ML estimates for materials that may not exist (not simulated directly):

When non-crystalline titanium yttrium oxide (Ti₀.₈₈Y₀.₁₂O₁.₉₄) is calculated with ML-r2SCAN with HSE06's shift (remark: a learned potential made the glass; this method failed a lab check), the estimated Tauc gap is 4.07 eV.
When non-crystalline tantalum hafnium oxide (Hf/(Ta+Hf) = 0.35) is calculated with ML-r2SCAN with HSE06's shift (remark: a learned potential made the glass; this method failed a lab check), the estimated Tauc gap is 4.76 eV.
We ran ML-r2SCAN with HSE06's shift on amorphous Al42Ta29Zr20Si9 oxide (remark: a learned potential made the glass; this method failed a lab check) and found that its estimated Tauc gap is 5.02 eV.
When non-crystalline TiWSiON (16.1 at.% Ti, 8.5 at.% W, 8.2 at.% Si, 53.1 at.% O and 14.1 at.% N) is calculated with ML-r2SCAN with HSE06's shift (remark: a learned potential made the glass; this method failed a lab check), the estimated Tauc gap is 3.48 eV.
When non-crystalline Ga-As-Te-Ge (21 at.% As, 19 at.% Te and 18 at.% Ge, balance Ga) is calculated with ML-r2SCAN with HSE06's shift (remark: a learned potential made the glass; this method failed a lab check), the estimated Tauc gap is 0.70 eV.
When non-crystalline SiBaBON (22.8 at.% Si, 14.5 at.% Ba, 6.6 at.% B, 28 at.% O and 28 at.% N) is calculated with ML-r2SCAN with HSE06's shift (remark: a learned potential made the glass; this method failed a lab check), the estimated Tauc gap is 4.30 eV.
We ran ML-r2SCAN with HSE06's shift on amorphous Ti25Te69Se6 (remark: a learned potential made the glass; this method failed a lab check) and found that its estimated Tauc gap is 0.92 eV.
When non-crystalline BZrON (21.9 at.% B, 18.7 at.% Zr, 38 at.% O and 21.4 at.% N) is calculated with ML-r2SCAN with HSE06's shift (remark: a learned potential made the glass; this method failed a lab check), the estimated Tauc gap is 3.75 eV.
When non-crystalline germanium hafnium yttrium titanium oxide (Hf/(Ge+Hf+Y+Ti) = 0.21, Y/(Ge+Hf+Y+Ti) = 0.17, Ti/(Ge+Hf+Y+Ti) = 0.14) is calculated with ML-r2SCAN with HSE06's shift (remark: a learned potential made the glass; this method failed a lab check), the estimated Tauc gap is 4.59 eV.
We ran ML-r2SCAN with HSE06's shift on non-crystalline silicon aluminum oxide (Al/(Si+Al) = 0.38) (remark: a learned potential made the glass; this method failed a lab check) and found that its estimated Tauc gap is 6.48 eV.
We ran ML-r2SCAN with HSE06's shift on non-crystalline AlSiNbON (17.7 at.% Al, 16.9 at.% Si, 3.8 at.% Nb, 45 at.% O and 16.6 at.% N) (remark: a learned potential made the glass; this method failed a lab check) and found that its estimated Tauc gap is 4.01 eV.
We ran ML-r2SCAN with HSE06's shift on amorphous V61Sr22Si17 oxide (remark: a learned potential made the glass; this method failed a lab check) and found that its estimated Tauc gap is 4.17 eV.
We ran ML-r2SCAN with HSE06's shift on non-crystalline MgInON (29 at.% Mg, 23.7 at.% In, 12.8 at.% O and 34.5 at.% N) (remark: a learned potential made the glass; this method failed a lab check) and found that its estimated Tauc gap is 1.91 eV.
We ran ML-r2SCAN with HSE06's shift on non-crystalline hafnium yttrium tantalum oxide (Hf₀.₈₄Y₀.₁₁Ta₀.₀₅O₁.₉₇) (remark: a learned potential made the glass; this method failed a lab check) and found that its estimated Tauc gap is 5.28 eV.
When non-crystalline As-Te-Ge-P (23 at.% Te, 19 at.% Ge and 7 at.% P, balance As) is calculated with ML-r2SCAN with HSE06's shift (remark: a learned potential made the glass; this method failed a lab check), the estimated Tauc gap is 0.60 eV.
When non-crystalline AlSiON (45.4 at.% Al, 2.4 at.% Si, 11 at.% O and 41.3 at.% N) is calculated with ML-r2SCAN with HSE06's shift (remark: a learned potential made the glass; this method failed a lab check), the estimated Tauc gap is 3.99 eV.
We ran ML-r2SCAN with HSE06's shift on non-crystalline silicon lanthanum oxide (La/(Si+La) = 0.46) (remark: a learned potential made the glass; this method failed a lab check) and found that its estimated Tauc gap is 6.34 eV.
When amorphous La37Si15Te48 is calculated with ML-r2SCAN with HSE06's shift (remark: a learned potential made the glass; this method failed a lab check), the estimated Tauc gap is 1.78 eV.
We ran ML-r2SCAN with HSE06's shift on non-crystalline tantalum silicon oxide (Si/(Ta+Si) = 0.34) (remark: a learned potential made the glass; this method failed a lab check) and found that its estimated Tauc gap is 4.92 eV.
When non-crystalline lanthanum titanium hafnium oxide (Ti/(La+Ti+Hf) = 0.28, Hf/(La+Ti+Hf) = 0.11) is calculated with ML-r2SCAN with HSE06's shift (remark: a learned potential made the glass; this method failed a lab check), the estimated Tauc gap is 4.68 eV.
When amorphous Sc57La38Si5 oxide is calculated with ML-r2SCAN with HSE06's shift (remark: a learned potential made the glass; this method failed a lab check), the estimated Tauc gap is 5.35 eV.
When non-crystalline aluminum silicon boron oxide (Si/(Al+Si+B) = 0.31, B/(Al+Si+B) = 0.16) is calculated with ML-r2SCAN with HSE06's shift (remark: a learned potential made the glass; this method failed a lab check), the estimated Tauc gap is 6.38 eV.
When non-crystalline Sc-doped Ga₂O₃ (14 cation % Sc) is calculated with ML-r2SCAN with HSE06's shift (remark: a learned potential made the glass; this method failed a lab check), the estimated Tauc gap is 3.73 eV.
When non-crystalline zirconium hafnium calcium oxide (Hf/(Zr+Hf+Ca) = 0.4, Ca/(Zr+Hf+Ca) = 0.09) is calculated with ML-r2SCAN with HSE06's shift (remark: a learned potential made the glass; this method failed a lab check), the estimated Tauc gap is 5.24 eV.
When non-crystalline SiAlON (35.7 at.% Si, 4.9 at.% Al, 20.8 at.% O and 38.6 at.% N) is calculated with ML-r2SCAN with HSE06's shift (remark: a learned potential made the glass; this method failed a lab check), the estimated Tauc gap is 4.97 eV.
When non-crystalline tantalum magnesium oxide (Mg/(Ta+Mg) = 0.44) is calculated with ML-r2SCAN with HSE06's shift (remark: a learned potential made the glass; this method failed a lab check), the estimated Tauc gap is 4.93 eV.
When amorphous Si13In18Se69 is calculated with ML-r2SCAN with HSE06's shift (remark: a learned potential made the glass; this method failed a lab check), the estimated Tauc gap is 1.67 eV.
When non-crystalline titanium hafnium tantalum oxide (Hf/(Ti+Hf+Ta) = 0.41, Ta/(Ti+Hf+Ta) = 0.07) is calculated with ML-r2SCAN with HSE06's shift (remark: a learned potential made the glass; this method failed a lab check), the estimated Tauc gap is 4.18 eV.
When non-crystalline S-Ba-Sb-Te (15 at.% Ba, 9 at.% Sb and 9 at.% Te, balance S) is calculated with ML-r2SCAN with HSE06's shift (remark: a learned potential made the glass; this method failed a lab check), the estimated Tauc gap is 1.80 eV.
When non-crystalline As-Ge-S-Se (35 at.% Ge, 17 at.% S and 10 at.% Se, balance As) is calculated with ML-r2SCAN with HSE06's shift (remark: a learned potential made the glass; this method failed a lab check), the estimated Tauc gap is 0.79 eV.
We ran ML-r2SCAN with HSE06's shift on amorphous Si66B34 (remark: a learned potential made the glass; this method failed a lab check) and found that its estimated Tauc gap is 1.61 eV.
We ran ML-r2SCAN with HSE06's shift on non-crystalline silicon phosphorus magnesium oxide (P/(Si+P+Mg) = 0.16, Mg/(Si+P+Mg) = 0.13) (remark: a learned potential made the glass; this method failed a lab check) and found that its estimated Tauc gap is 7.23 eV.